Machine-learning estimates, not calculations

ML-HSE06 run on wurtzite GaN (P63mc), As on N's site next to interstitial Cr finished: binding energy with the Fermi level at the conduction band's bottom = 0.4 eV